crystal; symmetry; functional; Debye sound velocity vD [km s⁻¹]
lanthanum tin phosphide La5Sn3P; P6_3/mcm, hexagonal; ML-r²SCAN; 2.5
Sb2TiO5; Cmcm, orthorhombic; ML-r2SCAN+U; 2.8
strontium chromium iridium phosphide SrCrIrP2; I-4m2, tetragonal; ML-r²SCAN; 2.7
Ca4Mg4Nb2Pt5Rh5; Amm2; ML-r²SCAN; 2.6
barium lanthanum magnesium oxide BaLa2MgO5; Immm, orthorhombic; ML-r2SCAN+U; 3.4
LaSON2; P2_1/c, monoclinic; ML-r²SCAN; 3.3
Li5V2Si2O9(GaO4); Cmcm; ML-r²SCAN; 4.4
gadolinium tantalum oxide Gd5TaO6; C2/m, monoclinic; ML-r²SCAN; 3.1